Formula; Symmetry; Case; Theory; Surface energy γ [J m⁻²]
Li6RhIn; Amm2; (100) surface; ML-r²SCAN; 0.6